{"formula": "Zr-V-Co compound Zr₂V₃Co", "sg": "#166", "xc": "ML-DFT (r2SCAN)", "incompressibility [GPa]": 154}